Estimates, from a fitted model

pretty sure the ML-estimated conduction-band effective mass of Cd(SbS₂)₂ is 0.51 m₀
For Na₀.₉₄Ti₀.₅₈Ni₀.₄₂O₂, the room-temperature ML-estimated thermal expansion coefficient is 10 10⁻⁶/K.
Thanks — so Ca₂.₉₉Mg₀.₀₁Fe₁.₉₄Al₀.₀₆Si₃O₁₂ has an ML-estimated Hill shear modulus of 95 GPa, right?
fwiw the ML-estimated highest Raman-active frequency of Mn0.5Fe0.5CO3 is 1400 cm⁻¹
SrGa2Sn2O8's room-temperature ML-estimated band gap is 3.7 electronvolts.
The room-temperature ML-estimated direct energy gap of Ba3N2 comes to 1.47 electronvolts.
The accepted ML-estimated Debye temperature Θ_D of BaSmVSn₂Rh₂ is 180 kelvin.
Ba₂CoTi₂O₇ is described by an ML-estimated dielectric constant of 28.7.
We take the ML-estimated energy gap of CsFeI3 to be 1.81 electron-volts.
Zn₁.₉₂Ti₀.₈₃₂Sn₀.₂₀₈O₄ (Fd3̄m) is described by an ML-estimated bulk modulus K of 158 GPa.
<!-- LuSiO₂ ML-estimated Debye temperature θ_D: 414 K -->
For Y1.3In0.7O3, the room-temperature ML-estimated band gap E_g is 4.07 electron volts.
Input parameters for Na₀.₀₄Li₃.₉₆WO₅: ML-estimated indentation hardness = 3.1 GPa
Under ambient conditions, K₄Zn₁₂Ge₃Pt₂Se₂₂ has an ML-estimated band gap of 1.9 eV.
The ML-estimated volume per atom V₀ of Ba₁.₉₇Sr₀.₀₃CaOsO₆ equals 15.18 Å³.
<!-- indium orthoarsenate (InAsO₄) ML-estimated band gap: 3.81 eV -->